Estimated by a model fitted to DFT

compound; space group; system; theory; remark; result
4H-SiC; P63mc; Si on C's site next to vanadium (V, which isn't a vacancy) on C's site; ML-predicted HSE06; shallow levels aren't counted; (+1/+2) double donor level above the valence band 0.51 eV
α-alumina; -; aluminum vacancy next to a cadmium substitutional on aluminum; ML-predicted HSE06; shallow levels aren't counted; (-2/-1) double acceptor level above the valence band 1.81 eV
alpha-quartz SiO2; P3221; P on O's site next to P on O's site; surrogate HSE06; shallow levels aren't counted; (+2/+3) triple donor level above the valence band 0.06 eV
h-boron nitride; No. 194; zinc substitutional on boron next to a boron antisite on the nitrogen site; surrogate HSE06; shallow levels aren't counted; (+1/+2) double donor level above the valence band 1.23 eV